* glassy germanium-arsenic-tellurium (31 at.% Ge, 8 at.% As and 61 at.% Te): ML-r2SCAN+rVV10 (remark: a learned potential made the glass) gravimetric density 5.4 g cm⁻³
* CaCdHf2O6 (calcium cadmium hafnium oxide) (space group P2_1/m, #11), (0 0 1) surface plane: ML-r²SCAN specific surface energy 1.2 J/m²
* YSc3O6 (space group P-1), (001) surface, from the bulk band edges: ML-r²SCAN E_vac − E_VBM 5.7 eV
* Al10 B12 Ba8 O41 (space group P-1, #2), Se dopant on an Al site (SeAl): ML-HSE06 (remark: further charges may be stable) ε(1-/0) − Ev 3.0 eV
* orthorhombic La2TiO5, Nb dopant on a Ti site (NbTi): ML-r2SCAN with HSE06 band edges (remark: further charges may be stable) ε(1-/0) − Ev 4.6 eV
* ZrRe2Si2 (zirconium rhenium silicide) (space group P4/nmm, #129), (1 1 2) surface plane: an ML model of the study of adsorption in HSE06 (starting from r2SCAN's structures) hydrogen adsorption energy calculated with the HSE06 hybrid functional -1.0 eV
* ScFeSi2 (scandium iron silicide) (space group Cmce, #64), (4 0 1) surface plane: ML-PBEsol work function 4.2 eV
* B3 Li1 O6 Zn1 (space group P-1, #2): ML-r²SCAN εs 5.7